Machine-learning estimates, not calculations

{"formula": "Zr2InN(0001) [P63/mmc] on an Al(110) [Fm-3m] substrate", "xc": "ML-estimated r²SCAN+rVV10", "work of separation [J/m²]": 3.44}
{"formula": "CoPt(100) [P4/mmm] on a Sr2Ru3O10(10-1) [C2/m] substrate", "xc": "ML-estimated r²SCAN+rVV10", "work of separation [J/m²]": 3.35}
{"formula": "Pm-3n Nb3Au(100) on Fm-3m NaBr(100)", "xc": "ML-estimated r²SCAN+rVV10", "remark": "this method failed a lab check: work of separation", "work of separation [J/m²]": 0.69}
{"formula": "Fm-3m Pt(111) on Fm-3m MgSe(100)", "xc": "ML-estimated r²SCAN+rVV10", "remark": "this method failed a lab check: work of separation", "work of separation [J/m²]": 1.32}